Estimates for ideal, clean interfaces

{"formula": "P-6m2 MoP(10-11) on P4/mbm Mo3B2(110)", "xc": "ML-r²SCAN+rVV10", "work of separation W_sep [J/m²]": 5.28}
{"formula": "P4/mmm FePt(100) on I4/mmm Hf3Te2(001)", "xc": "ML-r²SCAN+rVV10", "work of separation W_sep [J/m²]": 1.35}
{"formula": "I4/mmm NbGa3(001) on Pm-3m HoHg(111)", "xc": "ML-r²SCAN+rVV10", "work of separation W_sep [J/m²]": 2.45}
{"formula": "film of Pd(001) on WSi-terminated W5Si3(110) (W5Si3 structure)", "xc": "ML-r²SCAN+rVV10", "remark": "this method has passed no lab check, and failed one on pairs that react", "work of separation W_sep [J/m²]": 4.78}
{"formula": "film of Al3Sc(111) on ZrSiO4(101) (zircon structure)", "xc": "ML-r²SCAN+rVV10", "remark": "this method failed a lab check: a work of adhesion's change between two substrates", "work of separation W_sep [J/m²]": 1.29}
{"formula": "P2_1/c LaVO4(001) with a R-3m PdCoO2(0001) overlayer", "xc": "ML-r²SCAN+rVV10", "remark": "this method failed a lab check: work of separation", "work of separation W_sep [J/m²]": 1.62}
{"formula": "P21/m HfTe3(001) on Pnma ScAlO3(100)", "xc": "ML-r²SCAN+rVV10", "remark": "this method failed a lab check: work of separation", "work of separation W_sep [J/m²]": 0.41}
{"formula": "Im-3m Nb(110) with a Fm-3m NbC(100) overlayer", "xc": "ML-r²SCAN+rVV10", "work of separation W_sep [J/m²]": 3.98}
{"formula": "I4/mcm CuAl2(110) on Pm-3m ScAl3(100)", "xc": "ML-r²SCAN+rVV10", "work of separation W_sep [J/m²]": 2.34}
{"formula": "Pnma Cr3C2(001) with a Pm-3m ZrRh3(100) overlayer", "xc": "ML-r²SCAN+rVV10", "work of separation W_sep [J/m²]": 5.47}
{"formula": "I4_1/amd TiO2(112) with an I4/mcm Ir3Si(001) overlayer", "xc": "ML-r²SCAN+rVV10", "remark": "this method failed a lab check: work of separation", "work of separation W_sep [J/m²]": 2.02}
{"formula": "F-43m YNiBi(100) with a Fm-3m TiC(100) overlayer", "xc": "ML-r²SCAN+rVV10", "remark": "this method failed a lab check: work of separation", "work of separation W_sep [J/m²]": 1.75}
{"formula": "Pm-3m PrHg(110) on R-3m RbTbSe2(0001)", "xc": "ML-r²SCAN+rVV10", "remark": "this method failed a lab check: work of separation", "work of separation W_sep [J/m²]": 0.38}
{"formula": "Fd-3m Ti2C(111) with a Fd-3m LaNi2(111) overlayer", "xc": "ML-r²SCAN+rVV10", "work of separation W_sep [J/m²]": 2.95}
{"formula": "Pm-3m TmIn3(100) with a P-6m2 WC(10-10) overlayer", "xc": "ML-r²SCAN+rVV10", "work of separation W_sep [J/m²]": 3.06}
{"formula": "I4/mmm SrGa4(101) with a Pm-3m ZrRh3(100) overlayer", "xc": "ML-r²SCAN+rVV10", "work of separation W_sep [J/m²]": 3.89}